{"compound": "CaGaSe2", "space_group": "P4/mmm, #123", "method": "ML-r²SCAN+rVV10", "bulk modulus K [GPa]": 57}
{"compound": "Cs2KTl3Se3", "space_group": "Cmcm, #63", "method": "ML-PBEsol", "bulk modulus K [GPa]": 16}
{"compound": "CaMn4Zn7O12", "space_group": "Cc", "method": "ML-r²SCAN+U", "bulk modulus K [GPa]": 128}
{"compound": "IrCdIn", "space_group": "P-6, #174", "method": "ML-r²SCAN+rVV10", "bulk modulus K [GPa]": 132}
{"compound": "La2YZn12Si6", "space_group": "Cmmm, #65", "method": "ML-r²SCAN", "bulk modulus K [GPa]": 90}
{"compound": "SrLa2Ge2S2", "space_group": "R-3m", "method": "ML-PBEsol", "bulk modulus K [GPa]": 67}
{"compound": "Y2Ti2S2O", "space_group": "I4/mmm, #139", "method": "ML-r²SCAN", "bulk modulus K [GPa]": 117}
{"compound": "Pd4AgSi", "space_group": "C2/m, #12", "method": "ML-r²SCAN", "bulk modulus K [GPa]": 158}
{"compound": "Al5P3Te3", "space_group": "Pm, #6", "method": "ML-r²SCAN+rVV10", "bulk modulus K [GPa]": 56}
{"compound": "Zr6V9Ag3C8", "space_group": "P6/mmm, #191", "method": "ML-r²SCAN", "bulk modulus K [GPa]": 175}
{"compound": "NZnSn4", "space_group": "P4/mmm, #123", "method": "ML-r²SCAN", "bulk modulus K [GPa]": 68}
{"compound": "C4H9Br2NTe2Pb2", "space_group": "P-1, #2", "method": "ML-r²SCAN+rVV10", "bulk modulus K [GPa]": 14}
{"compound": "Ac4Pt3Te", "space_group": "P63/mmc", "method": "ML-r²SCAN", "bulk modulus K [GPa]": 65}
{"compound": "Zr11Ti3C2N9", "space_group": "Pm-3m, #221", "method": "ML-r²SCAN", "bulk modulus K [GPa]": 229}
{"compound": "BaZrCuGe2", "space_group": "I-4m2, #119", "method": "ML-r²SCAN", "bulk modulus K [GPa]": 67}
{"compound": "B8O", "space_group": "R3m, #160", "method": "ML-r²SCAN", "bulk modulus K [GPa]": 234}